Surrogate-model predictions

Formula	Theory	Remark	Work of interfacial separation [J m-2]
Pd7Se2(001) on NaBr(110)	ML-estimated r²SCAN+rVV10	this method failed a lab check: work of separation	0.5
WC(11-20) on Sr3V2O8(0001)	ML-estimated r²SCAN+rVV10	this method failed a lab check: work of separation	1.94
HfGe2(010) on Pt2B(0001)	ML-estimated r²SCAN+rVV10	-	3.76
ThTe(110) on CsO(011)	ML-estimated r²SCAN+rVV10	this method failed a lab check: work of separation	0.29